| Formula | Theory | Remark | E [GPa] |
|---|---|---|---|
| amorphous Sb20Ge21Te55Se4 | ML-r2SCAN+rVV10 | a learned potential made the glass | 22.4 |
| amorphous Al0.59B0.41OxNy (N/(N+O) = 0.35) | ML-r2SCAN+rVV10 | a learned potential made the glass | 145 |
| amorphous Ga0.61Mg0.23Sn0.16O1.465 | ML-r2SCAN+rVV10 | a learned potential made the glass | 123 |
| amorphous Ga16Te84 | ML-r2SCAN+rVV10 | a learned potential made the glass | 20.9 |
| amorphous Te0.9Nb0.1O2.05 | ML-r2SCAN+rVV10 | a learned potential made the glass | 48.5 |
| amorphous Si0.4Fe0.4Sb0.2 | ML-r2SCAN+rVV10 | a learned potential made the glass | 99 |
| amorphous Si0.45B0.3Sr0.22Al0.03O1.615 | ML-r2SCAN+rVV10 | a learned potential made the glass | 53 |
| amorphous H7Hf93 (mass density 2.308 g cm⁻³) | ML-r2SCAN+rVV10 | a learned potential made the glass | 91 |